Estimates for ideal, clean interfaces

- TiSi(001)–Pb(001) interface: surrogate r2SCAN+rVV10 (remark: this method has passed no lab check, and failed one on pairs that react) work of separation 1.35 J m⁻²
- Mo2B(001) (I4/mcm) on top of NbGa3(001) (I4/mmm): surrogate r2SCAN+rVV10 work of separation 4.98 J m⁻²
- Ti3AlN(100) (Pm-3m) on top of Ra(100) (Im-3m): surrogate r2SCAN+rVV10 work of separation 0.91 J m⁻²
- Pt(110) (Fm-3m) on top of SrZrO3(101) (Pnma): surrogate r2SCAN+rVV10 (remark: this method failed a lab check: work of separation) work of separation 2.22 J m⁻²
- Hf(10-10) (P6_3/mmc) on top of RbDyS2(10-11) (R-3m): surrogate r2SCAN+rVV10 (remark: this method failed a lab check: work of separation) work of separation 1.7 J m⁻²
- TaN(100) (Fm-3m) on top of FeRh(111) (Pm-3m): surrogate r2SCAN+rVV10 work of separation 2.5 J m⁻²
- Nb3Ge(100) (Pm-3n) on top of Pt(100) (Fm-3m): surrogate r2SCAN+rVV10 work of separation 5.91 J m⁻²
- Pt3Te4(0001) (R-3m) on top of Pd3Sn(110) (Pm-3m): surrogate r2SCAN+rVV10 work of separation 1.77 J m⁻²
- ScTaO4(110) (P2/c) on top of Ba2HfS4(001) (I4/mmm): surrogate r2SCAN+rVV10 work of separation 0.89 J m⁻²
- Pd(111) (Fm-3m) on top of CaCd2P2(0001) (P-3m1): surrogate r2SCAN+rVV10 (remark: this method failed a lab check: work of separation) work of separation 2.19 J m⁻²
- NbSe3(10-1) (P2_1/m) on top of YSi2(11-20) (P6/mmm): surrogate r2SCAN+rVV10 work of separation 0.57 J m⁻²
- Ca3WO6(010) (P2_1/c) on top of K2O(110) (Fm-3m): surrogate r2SCAN+rVV10 work of separation 1.27 J m⁻²
- TiH2(101) (I4/mmm) on top of MgB9N(0001) (R-3m): surrogate r2SCAN+rVV10 (remark: this method failed a lab check: work of separation) work of separation 2.17 J m⁻²
- TaMoN(001) (P4/nmm) on top of TaSi2(10-11) (P6_422): surrogate r2SCAN+rVV10 work of separation 1.83 J m⁻²
- R-3m Y2C(0001) on P6/mmm VB2(10-12): surrogate r2SCAN+rVV10 work of separation 3.39 J m⁻²
- Pm-3n V3Ge(111) on Cmcm HfTe5(010): surrogate r2SCAN+rVV10 work of separation 1.99 J m⁻²
- Ir(111) (Fm-3m) on top of Pt2Si(112) (I4/mmm): surrogate r2SCAN+rVV10 work of separation 3.77 J m⁻²
- Pm-3m VRh3(110) on R-3m Y2C(0001): surrogate r2SCAN+rVV10 work of separation 3.68 J m⁻²
- KNO3(11-20) (R3m) on top of BeSe(110) (F-43m): surrogate r2SCAN+rVV10 work of separation 0.48 J m⁻²
- P-62m Pd2Ge(11-21) on I4/mmm KAgO(101): surrogate r2SCAN+rVV10 (remark: this method failed a lab check: work of separation) work of separation 1.28 J m⁻²
- Ni2In3(01-11) (P-3m1) on top of Zr5Te6(11-20) (P-3m1): surrogate r2SCAN+rVV10 work of separation 1.56 J m⁻²
- NiSi(011) (Pnma) on top of CoSn(10-10) (P6/mmm): surrogate r2SCAN+rVV10 work of separation 3.19 J m⁻²
- Nb4AlC3(0001) (P6_3/mmc) on top of MnPd(101) (P4/mmm): surrogate r2SCAN+rVV10 work of separation 3.77 J m⁻²
- CdUO4(010) (Cmmm) on top of SiO2(001) (I-42d): surrogate r2SCAN+rVV10 work of separation 1.91 J m⁻²